crystal & space group & system & functional & surface energy [J/m2] \\
\hline
Br4InTl3 & I4/mmm & (001)-oriented surface & ML-r²SCAN+rVV10 & 0.22 \\